Predictions of a model fitted to DFT for known or invented materials (not simulated directly).

crystal; space group; case; theory; remark; result
Y7In17Te2S5; #63; -; ML-DFT (r2SCAN); -; estimated band gap 0.00 eV
CaGd2SO7; #7; -; ML-r2SCAN+rVV10; -; estimated band gap 4.17 eV
BaTiO3/NaTaO3 heterojunction on a (001) PbSnO3 substrate; -; -; an ML model of a dielectric-dependent hybrid + SOC; this method failed a lab check; electron barrier from the first layer into the second 0.51 eV
a-Zr0.82La0.11Bi0.07O1.91; -; -; ML-r2SCAN+rVV10; a learned potential made the glass; Young's modulus 124 GPa
Bi3Pt2Ga9; #71; (0 1 1) surface; ML-DFT (r2SCAN); -; surface energy 0.57 J/m²
Ru3AsBi3; #160; (0001) surface; ML-DFT (r2SCAN); -; work function 4.06 eV
Mg4TiS6; #9; -; ML-DFT (r2SCAN); -; static dielectric constant 17.1
Si with an a-Ga0.7B0.3O1.5 overlayer; -; -; ML-r2SCAN with hybrid band edges; "a learned potential made the glass; this method failed a lab check"; electron barrier 0.14 eV
RbFeS2; #15; -; ML-r2SCAN+rVV10; without LO-TO splitting; highest zone-center phonon frequency 394 cm⁻¹
Hf2Ga3–4H-SiC(000-1) interface; -; -; ML-DFT (r2SCAN); -; interface energy 1.72 J/m²
Ti8PtSn2; #12; (2 0 -1) surface; ML-RPBE; -; adsorption energy of N by RPBE -2.70 eV
ML InSe on a VS2 electrode; -; -; ML-r2SCAN+rVV10; -; unrelaxed work of separation 0.25 J/m²